Values estimated by a neural network for real and hypothetical materials (not simulated directly):

[ML-r2SCAN] Al₁₀CaRu₂ [#63]: Poisson's ratio (μ) = 0.24
[ML-r2SCAN] BiO₂₈Ta₃Y₁₂ [#214]: Poisson's ratio (μ) = 0.29
[ML-r2SCAN] Ba₆TiZn₂ [#12]: Poisson's ratio (μ) = 0.27
[ML-r2SCAN] ordered Pt₃Si₀.₅Sn₀.₅ [#123]: Poisson's ratio (μ) = 0.38
[ML-r2SCAN+rVV10] BiGaSe₅Sr₂ [#36]: Poisson's ratio (μ) = 0.28
[ML-r2SCAN] Li9Ti3Cu10Au12 [R3]: Poisson's ratio (μ) = 0.35
[ML-r2SCAN] In₂Ir₂NiZnZr₃ [#156]: Poisson's ratio (μ) = 0.35
[ML-r2SCAN+U] B₇CrFe₈Li₁₆O₃₂ [#1]: Poisson's ratio (μ) = 0.28